- HfTa12V2C7 (P4bm, tetragonal), neutral vacant Ta site (Va_Ta), Ta-rich: ML-DFT-LDA defect formation enthalpy ΔHf 3.89 eV
- Zr4Al15CuRh8Au2 (C2/m, monoclinic): ML-r2SCAN meta-GGA shear elastic modulus 74 GPa
- MnSn2PdF12 (R-3, rhombohedral), (11-20) face, from the bulk band edges: ML-r2SCAN+U ionization energy 8.46 eV
- Tl(0001)/KCl(001) (rock salt structure): ML-r2SCAN+rVV10 with HSE06 band edges n-type Schottky barrier height 2.54 eV
- ordered ZnSe0.2S0.8 (I-4m2, tetragonal): ML-r2SCAN meta-GGA mh 0.84 m0
- LiAg6Au (P4/mmm, tetragonal): ML-r2SCAN meta-GGA plasma energy 7.52 eV
- MgBeS2 (I-42d), temperature: 300: ML-r2SCAN+rVV10 average lattice thermal conductivity κL at room temperature without isotope scattering (Boltzmann transport equation, r2SCAN) 24.4 W/(m K)
- Os(0001)/NaCl(001) (rock salt structure): ML-r2SCAN+rVV10 with HSE06 band edges n-type Schottky barrier height 3.31 eV
- ZrIr3 on O-terminated diamond(111): ML-r2SCAN meta-GGA γ_int -2.63 J/m^2
- TaB2 on GaN(000-1): ML-r2SCAN meta-GGA γ_int 0.08 J/m^2
- BaHgS2 (Cmcm, orthorhombic): ML-r2SCAN+rVV10 (remark: without LO-TO splitting) highest-frequency Γ mode without LO–TO splitting 329 1/cm
- Nb2Al3V (Pm-3m, cubic), (210) face: ML-DFT (PBEsol) E_vac − EF 4.24 eV